Q: What does ML-r²SCAN give for HfRh3 on β-Ga2O3(-201)?
A: The interfacial energy is 0.28 J m⁻².

Task: estimate the ML-r²SCAN result for a Ta<sub>2</sub>Ni contact on silicon (110).
Answer: interfacial energy 0.21 J m⁻²

Q: What does ML-r²SCAN give for a TiPt<sub>8</sub> contact on beryllium telluride (001)?
A: The interfacial energy is 0.42 J m⁻².

Task: estimate the ML-r²SCAN result for an YGa<sub>6</sub> contact on InAlAs<sub>2</sub> (001).
Answer: interfacial energy -0.07 J m⁻²

Q: What does ML-r²SCAN give for a ZrPt<sub>3</sub> contact on aluminum nitride (10-10)?
A: The interfacial energy is 2.05 J m⁻².

Task: estimate the ML-r²SCAN result for a Ti<sub>3</sub>Ga contact on zinc oxide (10-10).
Answer: interfacial energy -3.61 J m⁻²

Task: estimate the ML-r²SCAN result for NiAs on InP(001).
Answer: interfacial energy 0.80 J m⁻²

Q: What does ML-r²SCAN give for a copper dialuminide contact on indium phosphide (001)?
A: The interfacial energy is 0.68 J m⁻².

Q: What does ML-r²SCAN give for a NiBi<sub>2</sub> contact on aluminum nitride (0001)?
A: The interfacial energy is 2.01 J m⁻².

Task: estimate the ML-r²SCAN result for a zirconium dodecaboride contact on 6H-SiC (0001).
Answer: interfacial energy 1.35 J m⁻²

Q: What does ML-r²SCAN give for an AuIn<sub>2</sub> contact on 6H-SiC (000-1)?
A: The interfacial energy is 1.90 J m⁻².

Task: estimate the ML-r²SCAN result for a PtZn contact on cadmium sulfide (0001).
Answer: interfacial energy 0.89 J m⁻²